tetragonal Zn2SSe (space group P-4m2, no. 115), sulfur-site nitrogen, growth conditions giving the lowest defect formation energy; ML-r2SCAN+rVV10 with HSE06 band edges (remark: further charges may be stable); formation energy with the Fermi level at midgap 1.60 eV